Estimates for ideal, clean interfaces

ML-r2SCAN+rVV10 predicts that SiO2(001) [P4_12_12] covered by bcc Mo(110) (remark: this method failed a lab check: work of separation) has an interfacial work of separation of 2.18 J m⁻².

ML-r2SCAN+rVV10 gives Os(0001) bonded to litharge-type SnO(001) (remark: this method failed a lab check: a work of adhesion's change between two substrates) an interfacial work of separation of 1.72 J m⁻².